Estimated by a model fitted to DFT

surrogate r2SCAN+rVV10 run on B2 TbMg (100)/scheelite-type SrZnF4 (001) (remark: this method failed a lab check: work of separation) finished: work of separation = 2.99 J/m²